Surrogate-model predictions

{"compound": "α-Al₂O₃", "system": "(Hf_Al + Lu_Al) complex", "method": "estimated DFT-HSE06", "complex binding energy (neutral defects, energy cost of separating the pair) [eV]": 0.54}